Surrogate-model predictions for real and hypothetical materials

Task: estimate the ML-r²SCAN result for the crystalline NbZr/a-HfSiO4 interface, with 2 interfacial O atoms per nm² (remark: a learned potential made the glass; this method failed a lab check).
Answer: effective work function (EWF) 3.96 eV

Task: estimate the ML-r²SCAN result for the IrMg/a-SiO2 interface (remark: a learned potential made the glass; this method failed a lab check).
Answer: effective work function (EWF) 3.34 eV

Task: estimate the ML-r²SCAN result for the Al3W/a-SiO2 interface (remark: a learned potential made the glass; this method failed a lab check).
Answer: effective work function (EWF) 4.00 eV

Task: estimate the ML-r²SCAN result for the crystalline Ta3ZrN4/a-ZrO2 interface, with 7 interfacial O atoms per nm² (remark: a learned potential made the glass; this method failed a lab check).
Answer: effective work function (EWF) 4.45 eV

Q: What does ML-r²SCAN give for the Pb3Ta/a-HfO2 interface (remark: a learned potential made the glass; this method failed a lab check)?
A: The effective work function (EWF) is 4.14 eV.

Q: What does ML-r²SCAN give for the WMn/a-HfSiO4 interface, with 4.5 interfacial O atoms per nm² (remark: a learned potential made the glass; this method failed a lab check)?
A: The effective work function (EWF) is 4.69 eV.

Q: What does ML-r²SCAN give for the Ca3Au/a-HfO2 interface, with 4.5 interfacial O atoms per nm² (remark: a learned potential made the glass; this method failed a lab check)?
A: The effective work function (EWF) is 3.41 eV.

Q: What does ML-r²SCAN give for the largely disordered Zr3Ni/a-HfO2 interface (remark: a learned potential made the glass; this method failed a lab check)?
A: The effective work function (EWF) is 3.56 eV.

Q: What does ML-r²SCAN give for the crystalline RuIrC2/a-HfO2 interface (remark: a learned potential made the glass; this method failed a lab check)?
A: The effective work function (EWF) is 4.57 eV.

Q: What does ML-r²SCAN give for Ca3Al on amorphous Al2O3 (remark: a learned potential made the glass; this method failed a lab check)?
A: The effective work function (EWF) is 3.24 eV.

Q: What does ML-r²SCAN give for the crystalline Co3Pt/a-HfO2 interface (remark: a learned potential made the glass; this method failed a lab check)?
A: The effective work function (EWF) is 4.68 eV.

Task: estimate the ML-r²SCAN result for the crystalline AlOs/a-HfSiO4 interface, with 4.5 interfacial O atoms per nm² (remark: a learned potential made the glass; this method failed a lab check).
Answer: effective work function (EWF) 4.59 eV

Q: What does ML-r²SCAN give for the crystalline Mo3Mg/a-HfO2 interface, with 7 interfacial O atoms per nm² (remark: a learned potential made the glass; this method failed a lab check)?
A: The effective work function (EWF) is 3.89 eV.

Task: estimate the ML-r²SCAN result for the Hf3V/a-Al2O3 interface (remark: a learned potential made the glass; this method failed a lab check).
Answer: effective work function (EWF) 3.62 eV

Task: estimate the ML-r²SCAN result for largely disordered BeZn on amorphous Al2O3 with 7 O/nm² between them (remark: a learned potential made the glass; this method failed a lab check).
Answer: effective work function (EWF) 3.99 eV

Task: estimate the ML-r²SCAN result for the RuW/a-HfSiO4 interface (remark: a learned potential made the glass; this method failed a lab check).
Answer: effective work function (EWF) 4.38 eV

Task: estimate the ML-r²SCAN result for the Lu3Ca/a-Al2O3 interface (remark: a learned potential made the glass; this method failed a lab check).
Answer: effective work function (EWF) 3.29 eV

Task: estimate the ML-r²SCAN result for the crystalline ScRuN2/a-ZrO2 interface (remark: a learned potential made the glass; this method failed a lab check).
Answer: effective work function (EWF) 3.86 eV

Q: What does ML-r²SCAN give for the crystalline Mo3HfN4/a-ZrO2 interface, with 2 interfacial O atoms per nm² (remark: a learned potential made the glass; this method failed a lab check)?
A: The effective work function (EWF) is 4.18 eV.

Task: estimate the ML-r²SCAN result for crystalline Nb3ZrN4 on amorphous SiO2 (remark: a learned potential made the glass; this method failed a lab check).
Answer: effective work function (EWF) 4.09 eV

Task: estimate the ML-r²SCAN result for MgW on amorphous HfO2 (remark: a learned potential made the glass; this method failed a lab check).
Answer: effective work function (EWF) 3.31 eV

Task: estimate the ML-r²SCAN result for Mg3Hf on amorphous HfO2 with 4.5 O/nm² between them (remark: a learned potential made the glass; this method failed a lab check).
Answer: effective work function (EWF) 3.36 eV

Task: estimate the ML-r²SCAN result for BaTl on amorphous Al2O3 (remark: a learned potential made the glass; this method failed a lab check).
Answer: effective work function (EWF) 3.28 eV

Q: What does ML-r²SCAN give for crystalline W3ZrN4 on amorphous ZrO2 with 7 O/nm² between them (remark: a learned potential made the glass; this method failed a lab check)?
A: The effective work function (EWF) is 4.69 eV.